{"compound": "Y₂GdBa₆Br₂₁(102) surface", "space_group": "P2₁/c", "method": "ML-r²SCAN+rVV10", "estimated surface gap [eV]": 2.84}
{"compound": "Hf₂Si₂₁B₆", "space_group": "Fm3̄m", "method": "ML-r²SCAN", "R(650 nm) [%]": 49.8}
{"compound": "RhAgPt2", "space_group": "R-3m", "method": "ML-r²SCAN", "ρ_calc [g/cm³]": 16.2}
{"compound": "P₂H₆OS", "space_group": "P2₁/c", "method": "ML-r²SCAN+rVV10", "stiffness matrix element C66 [GPa]": 4.1}